These calculated values have been blurred a little, so none is exact

At the approximate HSE06 level, Y on Al's site next to a vacancy of Al in α-Al2O3 (remark: the host may rearrange around Y_Al–v_Al(+3); Y_Al–v_Al(+2) can rearrange into a lower defect; the host may rearrange around Y_Al–v_Al(+2); Y_Al–v_Al can rearrange into a lower defect) shows a +3/+2 level relative to the VBM of -0.03 eV.
At the approximate HSE06 level, interstitial O next to interstitial O in bixbyite Y2O3 shows a complex binding energy with E_F at the host's own trapped hole's level of -0.84 eV.
At the approximate r2SCAN level, the +3 state of Ga_i in GeO2 (rutile) shows a hopping barrier for long-range diffusion (along [0 0 1]) of 0.37 eV.
At the approximate HSE06 level, a Fe atom occupying a Ga site paired with interstitial Ga in wurtzite GaN (remark: Fe_Ga–Ga_i(+2) has rearranged away from the named sites; Fe_Ga–Ga_i(+1) has rearranged away from the named sites) shows a +2/+1 thermodynamic level (from VBM) of 1.95 eV.